These calculated values have been blurred a little, so none is exact.

[approximate hybrid DFT (HSE06)] The segregation energy (from the interior of Si) for the Si0.75Ge0.25/Si(110) heterojunction with Sb on an interfacial Ge or Si site (1.19×10¹⁴ per cm²) (remark: the alloy is an ordered stand-in) is 0.0 eV.
Modelling SrGeO3/KTaO3 on SrTiO3(001) with approximate dielectric-dependent hybrid with spin–orbit coupling, one finds that the hole barrier from the first layer into the second is 0.39 eV.
The approximate r2SCAN+rVV10 with HSE06 band edges data give the hole barrier from the lower sheet into the upper for the 2D heterostructure LaOBr/WS2 (remark: this method failed a lab check: barrier for holes) as 1.83 eV.
With the approximate r2SCAN+rVV10 functional, the work of separation for rhombohedral Y2C (10-14) deposited on cubic La2Hf2O7 (110) (remark: this method failed a lab check: work of separation) works out to 1.3 J/m².
System: Al-vacancy-assisted migration of Al-site Sn in Al2O3 (No. 167, corundum, doubly negative) (remark: 1 of the search's elastic bands or relaxations gave no result, which could hide a lower path); functional: approximate DFT (r2SCAN); top of the highest hop in which the guest moves: about 1.46 eV.
For the migration barrier (along [0 0 1]) for Fe migration by the interstitial mechanism in GeO2 (P42/mnm, rutile, charge +3, unpaired electrons: 1) (remark: By the program's test, r2SCAN's top is a crossing of two electronic states, and not a smooth saddle; If the spin changes on the way, to 3 unpaired electrons, the barrier in r2SCAN in the smaller cell could be as low as 1.03 eV; If the spin changes on the way, to 5 unpaired electrons, the barrier in r2SCAN could be as low as 0.42 eV; In HSE06 the form with 5 unpaired electrons is 0.19 eV lower, and its own barrier is 0.32 eV), the approximate hybrid DFT (HSE06) value is 1.70 eV.
Property: migration barrier (in all three dimensions); system: Te-vacancy-assisted migration of Te-site Se in ZnTe (No. 216, zinc-blende, doubly positive); approximate DFT (r2SCAN) value: about 1.74 eV.
With the approximate hybrid DFT (HSE06) functional, the binding energy (positive if they attract) (between neutral defects) for a P-on-S substitution next to a Ti-on-Mo substitution in 2H-MoS2 (No. 194) works out to about -0.13 eV.
In the case of a Hf-on-La substitution next to a Hf-on-La substitution in A-La2O3, the metastable transition level above valence band (+2/+1) from approximate hybrid DFT (HSE06) is about 4.47 eV.
